Crystal	Space group	System	Theory	Remark	Result
Ra2CuScO4 (102) surface	P4/mmm	-	ML-DFT-r2SCAN	-	surface energy per unit area 0.9 J/m²
largely disordered MgZn on top of amorphous ZrO2, with 7 interfacial O atoms per nm²	-	-	ML-DFT-r2SCAN	a learned potential made the glass	W_sep (unrelaxed) 4.0 J/m²
Ta3Pt on amorphous ZrO2	-	-	ML-DFT-r2SCAN	a learned potential made the glass	W_sep (unrelaxed) 3.6 J/m²
Sc3RuC4 deposited on AlN(0001)	-	-	ML-r²SCAN with HSE06 band edges	this method failed a lab check	n-type Schottky barrier height 2.5 eV
KTlZnB2O5	P-1	-	ML-DFT-r2SCAN	-	ε_s 8
Pa-3 PtAs2(100)/I-42d MgGeAs2(001) stack	-	-	ML-r²SCAN+rVV10 with HSE06 band edges	-	VBO (PtAs2 relative to MgGeAs2) 0.1 eV
amorphous Ta71W29 oxide	-	-	ML-r²SCAN+rVV10	a learned potential made the glass	Young's modulus 68 GPa
Fm-3m Au(111)/I-42m Cu2CdSnTe4(103) interface	-	-	ML-r²SCAN+rVV10 with HSE06 band edges	this method failed a lab check	n-type Schottky barrier height 0.3 eV
YMg3S8	P3m1	-	ML-DFT-r2SCAN	-	B_0 55 GPa
Ba3Tm2Am2O11 (11-23) surface	R-3m	-	ML-DFT-r2SCAN	4f levels left out	valence band maximum below the vacuum level 4.1 eV
Sb(0001)/1L-WSSe (S side down) contact	-	-	ML-r²SCAN+rVV10 with HSE06 band edges	this method failed a lab check	n-type Schottky barrier height 0.3 eV
amorphous Si89Sr8B3 oxynitride with 23% N	-	-	ML-DFT-r2SCAN	a learned potential made the glass	low-frequency dielectric constant 5.6
Ta4V5Cu8Ir	P-3	-	ML-DFT-r2SCAN	-	B_0 186 GPa
CdGaON	Pca21	Si(Ga)	ML-DD-RSH-CAM	further charges may be stable	E(+/0) - E_VBM 2.1 eV
P63/mmc Zr2N2S(0001) on Pnma SrH2(001), lattice match 3	-	-	ML-r²SCAN+rVV10	this method failed a lab check	interface separation energy 1.2 J/m²
P63/mmc Ho(10-10) on F-43m GaP(110)	-	-	ML-r²SCAN+rVV10	this method failed a lab check	interface separation energy 2.6 J/m²
MgTiO3	R3c	O(i)	ML-DFT-HSE06	further charges may be stable	E(+/0) - E_VBM 1.4 eV
CoAsP (101) surface	P21	-	ML-RPBE	-	*CO adsorption energy ΔE from RPBE -1.2 eV
P63/mmc TaS2(0001) on P-4m2 AlInP2(100) [zincblende (110)], lattice match 2	-	-	ML-r²SCAN+rVV10	this method failed a lab check	interface separation energy 0.4 J/m²
Ra2FeWO6	I4/mmm	at 300 K	ML-r²SCAN+U	-	κ_L (isotopically pure) 4 W m⁻¹ K⁻¹
a-In2O3-SnO2 (molar ratio 60:40)	-	-	ML-r²SCAN+rVV10	a learned potential made the glass	formation energy relative to the pure elements -1.8 eV atom⁻¹
Bi2GeO5	Cmc21	N(O)	ML-r²SCAN with HSE06 band edges	further charges may be stable	E(+/0) - E_VBM 0.7 eV
K2PdCl4	P4/mmm	chlorine diffusion via vacancies, ion charge: -1, path: the easiest	ML-r²SCAN+rVV10 on a learned potential's paths	-	barrier height for migration 0.6 eV
junction between PbSnO3 and PbTiO3, strained to Sr0.5Pb0.5SnO3 (001)	-	-	an ML model of a dielectric-dependent hybrid with spin–orbit coupling	this method failed a lab check	CBO (PbTiO3 relative to PbSnO3) -0.2 eV